Crystal & Space group & Functional & Remark & Estimated bandgap [eV] \\
\hline
Ti$_{12}$Ni$_{4}$Ir$_{3}$PtRh$_{12}$ & I4/mmm & ML-r2SCAN & - & 0.00 \\
BaNpS$_{3}$ & Pnma & ML-r2SCAN & - & 1.00 \\
HfPd2Ga2 & Pmmn & ML-r2SCAN & - & 0.00 \\
Sc2Pd5P2 & P4/mmm & ML-PBEsol & - & 0.00 \\
Ru$_{2}$Ge & P6$_{3}$/mmc & ML-LDA & - & 0.00 \\
Ca$_{3}$Gd$_{6}$HfTe$_{14}$ & P2$_{1}$/c & ML-r²SCAN+rVV10 & - & 0.90 \\
CrZn$_{3}$P$_{4}$ & R$\bar{3}$m & ML-r²SCAN+rVV10 & - & 0.00 \\
Y$_{2}$CuBi$_{6}$AuO$_{13}$ & P$\bar{1}$ & ML-r2SCAN & - & 1.33 \\
SrCa$_{15}$Te$_{8}$Se$_{8}$ & C2 & ML-r²SCAN+rVV10 & - & 2.19 \\
Sc3TiC2 & Fd-3m & ML-r2SCAN & - & 0.00 \\
CsNp$_{2}$F$_{8}$ & P$\bar{1}$ & ML-r²SCAN+U & - & 0.00 \\
ZnAsPd$_{7}$Pt$_{2}$ & I4/mmm & ML-r2SCAN & - & 0.00 \\
C$_{15}$H$_{18}$Br$_{3}$ClO$_{3}$ & R3 & ML-r²SCAN+rVV10 & - & 4.04 \\
π-phase Cr$_{3}$Ni$_{2}$N & - & ML-r2SCAN & - & 0.00 \\
Dy$_{9}$Sc$_{3}$Co$_{6}$Ge & P$\bar{6}$ & ML-r2SCAN & 4f levels left out & 0.00 \\
C$_{20}$H$_{20}$N$_{4}$O$_{18}$Tb$_{2}$ & P$\bar{1}$ & ML-r²SCAN+rVV10 & 4f levels left out & 3.48 \\